Please note that all values here are machine-learned estimates of the indicated method's results, not actual calculations or measurements. Some random noise has been added.

Applied to Te occupying one Ge site at the interface of ZrSi (FeB type) on Ge(001) (remark: an idealized interface), ML-predicted r2SCAN gives the segregation energy (minimum dopant energy over interface sites minus its energy within the semiconductor) as -2.4 eV.
For reference, the ML-predicted r2SCAN work of adhesion (energy per area to part the interface into relaxed surfaces, leaving the impurity where the energy is lower) for a layer of Bi(0001) on a substrate of rutile-type SiO2(110) with 8.7 Si atoms per square nanometre sandwiched between them (remark: not checked against measurements) is 0.5 J/m².
The ML-predicted r2SCAN functional places the segregation energy per atom (most stable interface position minus a position inside the semiconductor) for the N_i defect sitting between the V3Ge film and the Si(110) surface (remark: an idealized interface) at -1.2 eV.
The ML-predicted r2SCAN+rVV10 prediction for the relaxed work of separation of Ir(111) bonded to Nb2O5(110) (B-type pentoxide structure) with H at an areal density of 8.2 nm^-2 in between (remark: this method failed a lab check: a work of adhesion's change between two substrates) is about 1.0 J/m².
If ML-predicted HSE06 is used for a complex of the P-on-Si substitution and the S-on-Si substitution at nearest-neighbour separation in SiGe (F-43m), the resulting defect binding energy (pair and separate parts all uncharged, positive means bound) is about 0.7 eV.
As for the Sb4V cluster in Si (Fd-3m) after capturing a single H interstitial, the interstitial trapping energy (energy before capture minus energy after, neutral charge states throughout) with ML-predicted HSE06 comes out at about 1.4 eV.
Note on a pair of adjacent defects in MgO comprising Hf at an interstitial site and the N_O substitutional defect: neutral complex binding energy with ML-predicted HSE06 is about 5.7 eV.
Going by ML-predicted HSE06, the association energy (energy released on pairing, with all species neutral) for interstitial Ag next to one Li atom in an interstitial position in germanium should be 0.8 eV.
For a single Zn interstitial in the interfacial region of amorphous Al2O3/Si(001) (remark: an idealized interface; a learned potential made the glass), we find the ML-predicted r2SCAN interfacial segregation energy (energy at the preferred interface site, taking the semiconductor interior as zero) to be about -0.84 eV.
Based on ML-predicted HSE06, the interstitial detachment energy (cost of moving the added interstitial far from the cluster, all species neutral) for one Cr atom in an interstitial position attached to the dopant-decorated vacancy N2V in Si is estimated at 1.7 eV.
ML-predicted HSE06 | an extra vanadium atom on the monolayer as a nearest neighbour of Ga on the W sublattice in monolayer WS2 | neutral-pair binding energy (positive when the pair is more stable than its separate neutral parts) | about 3.7 eV
The ML-predicted HSE06 prediction for the binding energy (cost of moving the two defects far apart, all species neutral) of a single Zn interstitial directly beside La occupying one Si site in silicon is 2.76 eV.
We consider the As_Ge substitutional defect placed at the V3Si-on-Ge(001) interface (remark: an idealized interface), for which the ML-predicted r2SCAN best-site segregation energy is -1.8 eV.
According to ML-predicted r2SCAN, the interface segregation energy for an extra Ag atom between lattice sites placed at the amorphous Hf2La2O7-on-Si(001) interface (remark: an idealized interface; a learned potential made the glass) equals about -1.5 eV.
Going by ML-predicted r2SCAN, the film-substrate work of separation (including relaxation, with the impurity remaining on the surface where it is more stable) for the Sb(0001)/C-ended ζ-Fe2N-type W2C(110) boundary decorated with 1.4e15 C atoms per square centimetre (remark: not checked against measurements) should be 0.3 J/m2.
